Surrogate-model predictions for possibly hypothetical materials (not simulated directly)

[ML-evGW0] strontium zinc oxysulfide (space group Cmcm, #63): predicted energy band gap = 4.45 eV
[ML-hybrid DFT (HSE06)] Dy2IrAgC (space group P4/mmm) (remark: 4f levels left out): predicted energy band gap = 0.00 eV
[ML-hybrid DFT (HSE06)] Cs3OCl (space group Pnma, #62): predicted energy band gap = 2.55 eV
[ML-hybrid DFT (HSE06)] strontium iron rhodium oxide (Sr6FeRh3O12) (space group R32, #155): predicted energy band gap = 2.78 eV
[ML-hybrid DFT (HSE06)] C9H10Cl2N2 (space group P-1, #2): predicted energy band gap = 3.72 eV
[ML-hybrid DFT (HSE06)] tantalum fluoride (Ta2F7) (space group P21/m, #11): predicted energy band gap = 1.45 eV
[ML-HSEsol] Tl2OCl4 (space group P4/mmm, #123): predicted energy band gap = 2.02 eV
[ML-hybrid DFT (HSE06)] manganese lanthanum oxide (Mn3La2O6) (space group C2/m, #12): predicted energy band gap = 3.03 eV
[ML-hybrid DFT (HSE06)] C9H9F3N2O3S (space group P21): predicted energy band gap = 5.22 eV
[ML-hybrid DFT (HSE06)] sodium yttrium platinum selenide (Na2Y2PtSe6) (space group R-3, #148): predicted energy band gap = 1.84 eV
[ML-hybrid DFT (HSE06)] lead zinc selenide (PbZn3Se4) (space group Pm, #6): predicted energy band gap = 1.82 eV
[ML-hybrid DFT (HSE06)] SmCdB5O10 (space group P21/c, #14) (remark: 4f levels left out): predicted energy band gap = 6.41 eV
[ML-hybrid DFT (HSE06)] thallium yttrium bismuth sulfide (Tl4Y3BiS8) (space group R-3m, #166): predicted energy band gap = 1.48 eV
[ML-hybrid DFT (HSE06)] intermetallic Ni5Zn2Sn (space group I4/mmm, #139): predicted energy band gap = 0.00 eV
[ML-GW (G0W0@r2SCAN)] Cs3Tl6BiSb2O9 (space group P-1, #2): predicted energy band gap = 2.82 eV
[ML-hybrid DFT (HSE06)] YbH9N6O21 (space group P-42m, #111): predicted energy band gap = 4.29 eV